# Machine-learning estimates for real and hypothetical materials (not simulated directly)

| Compound | Functional | Remark | Young's modulus [GPa] |
|---|---|---|---|
| a-La0.5Hf0.27Nb0.23O1.86 | ML-r2SCAN+rVV10 | a learned potential made the glass | 92 |
| amorphous B78Si22 oxide | ML-r2SCAN+rVV10 | a learned potential made the glass | 31.5 |